## amorphous Si50Al50 oxide
ML-r²SCAN results
remark: a learned potential made the glass
static dielectric constant: 5.65

## In₀.₇₈Zn₀.₁₇W₀.₀₅O₁.₄₉ glass
ML-r²SCAN results
remark: a learned potential made the glass
static dielectric constant: 16.7

## Al₀.₅Zn₀.₄W₀.₁O₁.₄₅ glass
ML-r²SCAN results
remark: a learned potential made the glass
static dielectric constant: 10.7

## Hf₀.₄₁Ti₀.₃₃Y₀.₂₆O₁.₈₇ glass
ML-r²SCAN results
remark: a learned potential made the glass
static dielectric constant: 21.9

## Hf₀.₅Al₀.₄₁La₀.₀₉O₁.₇₅ glass
ML-r²SCAN results
remark: a learned potential made the glass
static dielectric constant: 15.7

## Zr₀.₆₇Ti₀.₃₃O₂ glass
ML-r²SCAN results
remark: a learned potential made the glass
static dielectric constant: 25.5

## Si₀.₉₆B₀.₀₄O₁.₉₈ glass
ML-r²SCAN results
remark: a learned potential made the glass
static dielectric constant: 3.73

## zirconium lanthanum oxynitride glass (La/(Zr+La) = 0.12, N/(N+O) = 0.4)
ML-r²SCAN results
remark: a learned potential made the glass
static dielectric constant: 28.4

## Sr₀.₅₅Y₀.₄₅O₁.₂₃ glass
ML-r²SCAN results
remark: a learned potential made the glass
static dielectric constant: 15.3

## Ge₀.₅₂Nb₀.₄₈O₂.₂₄ glass
ML-r²SCAN results
remark: a learned potential made the glass
static dielectric constant: 11.1

## tellurium aluminum oxynitride glass (Al/(Te+Al) = 0.42, N/(N+O) = 0.29)
ML-r²SCAN results
remark: a learned potential made the glass
static dielectric constant: 14.9

## aluminum barium oxynitride glass (Ba/(Al+Ba) = 0.31, N/(N+O) = 0.66)
ML-r²SCAN results
remark: a learned potential made the glass
static dielectric constant: 12.7